Bi2TiZnMn2O2 [P-4m2] | ML-r2SCAN | heat of formation -1.0 eV per atom
barium in rhodium at 400 K | ML-r2SCAN | segregation free energy at grain boundaries (ΔF_seg) -2.2 eV
SrCe4(AsO4)6 [P1] | ML-HSE06 | predicted electronic band gap 3.6 eV
CaTiO3 (100) with a Ga (010) overlayer | ML-r2SCAN+rVV10 with HSE06 band edges | φ_Bn 0.1 eV
Ba2Ta4Al3N3O24 [P-1] | ML-r2SCAN | hole mass 11 m_0
La4InB [C2/m] | ML-r2SCAN | predicted electronic band gap 0.0 eV
Ca10(VO4)6Te [Fdd2] | ML-r2SCAN | shear modulus of elasticity 36 GPa
BaZrGa6Se5S4 [Fdd2] | ML-r2SCAN+rVV10 | shear modulus of elasticity 21 GPa